A fitted model's guesses.

rhombohedral Fe3Au2 in R-3m; ML-PBEsol; bulk resistivity at room temperature 8 μΩ-cm